Machine-learning estimates, not calculations

Cu(111)/Sn-terminated CaSnO3(010) (orthorhombic perovskite structure) was studied in ML-estimated r2SCAN+rVV10 (remark: this method failed a lab check: a work of adhesion's change between two substrates), where its work of separation (WoS) equals 1.6 J/m^2.